# A fitted model's guesses for possibly hypothetical materials (not first-principles results)

Calculations on the magnesium vanadium oxide Mg₃V₂O₅ (space group Immm, orthorhombic) with ML-r²SCAN yield a B0 of 177 GPa.

Calculations on Ni3V2O8 (space group Pmna) with ML-r2SCAN+U yield a B0 of 136 GPa.

With ML-r²SCAN, we obtain for the titanium niobium vanadium telluride TiNbVTe (space group C2/m, monoclinic) a B0 of 121 GPa.

With ML-r²SCAN, we obtain for BaCu3NbO5 (space group P-1) a B0 of 74 GPa.

Calculations on La2Ni3GaSn4 (space group P-4m2) with ML-r²SCAN yield a B0 of 94 GPa.

With ML-r²SCAN, we obtain for the magnesium vanadium oxide Mg₈VO₉ (space group P3̄1m, trigonal) a B0 of 170 GPa.

Calculations on Hf3Zn3Bi2 (space group R32) with ML-r²SCAN yield a B0 of 99 GPa.

With ML-r²SCAN, we obtain for the yttrium technetium nitride YTcN₂ (space group Pnma, orthorhombic) a B0 of 233 GPa.